Machine-learning estimates for materials that may not exist (not first-principles results):

[ML-r²SCAN+rVV10] ordered CsTa0.125Nb0.875Se2 (space group P-1, no. 2), (221) facet: specific surface energy = 0.35 J m-2